intermetallic V2PdPt5 (Pbam) by ML-r²SCAN → estimated VBM–CBM gap 0.00 eV
intermetallic Lu5Rh4Al6 (Immm) by ML-r²SCAN → estimated VBM–CBM gap 0.00 eV
intermetallic Ti4PdBi2 (I4/mcm) by ML-r²SCAN → estimated VBM–CBM gap 0.00 eV
H1 N3 P2 (Cmc2_1) by ML-r²SCAN → estimated VBM–CBM gap 5.36 eV
CuGa (Pma2) by ML-r²SCAN+rVV10 → estimated VBM–CBM gap 0.00 eV
Pd2 Se1 Si4 (Pmma) by ML-r²SCAN → estimated VBM–CBM gap 0.00 eV
Bi2 F1 La2 O1 Se4 (P-4m2) by ML-r²SCAN → estimated VBM–CBM gap 0.00 eV
Ge1 Hf1 O8 Sr4 (Im-3m) by ML-TASK → estimated VBM–CBM gap 5.03 eV
I2 O1 Sr2 (Ibam) by ML-r²SCAN → estimated VBM–CBM gap 3.73 eV
Y3MgRh2 (P4/mmm) by ML-r²SCAN → estimated VBM–CBM gap 0.00 eV
Zr2Ge3 (Imma) by ML-r²SCAN → estimated VBM–CBM gap 0.00 eV
Hg1 N1 P1 S2 (P2_12_12_1) by ML-r²SCAN+rVV10 → estimated VBM–CBM gap 2.15 eV